Surrogate-model predictions

| crystal | space group | case | functional | remark | result |
|---|---|---|---|---|---|
| InGaZnO4 | P2/m | Sn replacing a Zn atom paired with a vacancy on the Ga site, an ordered alloy | ML-predicted HSE06 | shallow levels aren't counted | 0/-1 level relative to the VBM 1.12 eV |
| HfO2 | Pca21 | interstitial Ni as a nearest neighbour of substitutional Zr on the Hf site | estimated HSE06 | - | charge-neutral pair binding energy 0.12 eV |